These calculated values have been blurred a little, so none is exact.

In the approximate r2SCAN meta-GGA description of the complex formed by a lanthanum atom occupying a hafnium lattice site and a silicon atom occupying a hafnium lattice site (La_Hf–Si_Hf) in polar orthorhombic hafnium oxide (Pca2_1) (remark: the host may rearrange around La_Hf–Si_Hf(+2); the host may rearrange around La_Hf(+1)), the complex binding energy (La_Hf^• + Si_Hf^• ⇌ (La_Hf-Si_Hf)^••, positive if bound) is 0.8 eV.
If you need the complex binding energy (F_O^• + V_Zn′ ⇌ (F_O-V_Zn)^×, positive if bound) for F on O's site next to a vacancy of Zn in wurtzite ZnO (P63mc), approximate HSE06 hybrid DFT gives 1.43 eV.
Applied to Ga2O3(0001) (R-3c)/ZnGeO3(0001) (R-3), approximate r2SCAN+rVV10 with HSE06 band edges gives the VBM of Ga2O3 relative to ZnGeO3 as about 0.76 eV.
Next is the complex formed by a carbon atom occupying an oxygen lattice site and a germanium atom occupying a gallium lattice site (C_O–Ge_Ga) in beta-gallium oxide (C2/m), where approximate r2SCAN meta-GGA puts the lowest calculated energy vs. the NN pair (charge -1, separation 3.57 Å) at about 1.03 eV.
Note that the approximate r2SCAN meta-GGA (+/0) CTL above the VBM for the complex formed by a gallium atom occupying an aluminum lattice site and a titanium atom occupying an aluminum lattice site (Ga_Al–Ti_Al) in α-alumina (R-3c) is about 3.6 eV.
Note that the approximate r2SCAN meta-GGA activation energy of diffusion for vacancy-assisted diffusion of substitutional manganese on copper sites in Cu (copper) is about 1.53 eV.
The entry for the complex formed by an oxygen atom occupying an arsenic lattice site and a tellurium atom occupying an arsenic lattice site (O_As–Te_As) in AlAs (aluminum arsenide) records the approximate r2SCAN meta-GGA metastable (2+/+) CTL above the VBM as about 0.95 eV.
If you need the Em (3D) for O migration by the interstitial mechanism in ZnS (F-43m, zinc-blende, charge -2), approximate HSE06 hybrid DFT gives about 1.59 eV.
Checked the approximate HSE06 hybrid DFT (+/-) CTL above the VBM for the complex formed by a vacancy on the oxygen sublattice and a hydrogen interstitial (V_O–H_i) in ZrSiO4 (zirconium silicate) (I4_1/amd) (remark: the atom fills the vacancy) and got about 5.03 eV.
As for C at film void site 3 (neighbors Ti ×3, Si ×3) in a-Ti0.50Si0.50/Si contact stack sample #17, the change in electron barrier height (ΔΦB,n) with approximate r2SCAN (VASP, relaxed) comes out at 0.0 eV.
